{"formula": "VPd3/ZnS(110) interface", "xc": "ML-r2SCAN with HSE06 band edges", "remark": "this method failed a lab check", "Schottky barrier height for electrons [eV]": 1.47}
{"formula": "KTa0.25Sb0.75O3–PbTiO3 heterointerface (substrate: KTa0.25Sb0.75O3(001))", "xc": "an ML model of a dielectric-dependent hybrid + SOC", "remark": "this method failed a lab check", "CBM of PbTiO3 relative to KTa0.25Sb0.75O3 [eV]": 0.91}
{"formula": "M-type HoTaO4", "case": "zirconium substitutional on holmium", "xc": "ML-r2SCAN with HSE06 band edges", "remark": "further charges may be stable; 4f levels left out", "(+1/0) CTL above the VBM [eV]": 4.85}
{"formula": "titanium containing dissolved sodium at 600 kelvin", "xc": "ML-r²SCAN", "grain boundary segregation free energy [eV]": -0.27}
{"formula": "Cs3CaMg2Br9", "sg": "Ima2", "case": "interstitial copper", "xc": "an ML model of the study of a defect (r2SCAN+rVV10, against HSE06's band edges)", "remark": "further charges may be stable", "defect formation energy (DFE) with E_F at the center of the band gap, under defect-favoring growth conditions [eV]": 1.55}
{"formula": "LiH3As2O7", "sg": "C2/m", "case": "(110)-oriented surface", "xc": "ML-r2SCAN+rVV10", "γ_surf [J/m^2]": 0.40}
{"formula": "ThSn3N", "sg": "P4/nmm", "case": "(001)-oriented surface", "xc": "ML-RPBE", "H adsorption energy (RPBE) [eV]": 0.38}
{"formula": "BaRh2B2", "sg": "I4/mmm", "xc": "ML-PBEsol + SOC", "electrical resistivity at 300 K [μΩ-cm]": 26.0}
{"formula": "Y2CdSe4", "sg": "Fd-3m", "case": "(110)-oriented surface", "xc": "ML-r2SCAN+rVV10", "valence band maximum below the vacuum level [eV]": 5.41}
{"formula": "Cu3PS4", "sg": "I-42m", "case": "interstitial gallium", "xc": "an ML model of the study of a defect (r2SCAN, against HSE06's band edges)", "remark": "further charges may be stable", "defect formation energy (DFE) with E_F at the center of the band gap, under defect-favoring growth conditions [eV]": 3.91}
{"formula": "Cs2MgGeCl6", "sg": "Fm-3m", "xc": "ML-r2SCAN+rVV10", "hole effective mass [mₑ]": 1.22}
{"formula": "Ag2CdSiS4", "sg": "I-4", "case": "(100)-oriented surface", "xc": "ML-r2SCAN+rVV10", "valence band maximum below the vacuum level [eV]": 6.06}